Machine-learning estimates, not calculations

ML-estimated HSE06 gives the B_Ga-Zn_Ga complex in beta-Ga2O3 in C2/m (remark: shallow levels aren't counted) a distance of the 0/-1 level below the conduction band of 2.93 eV.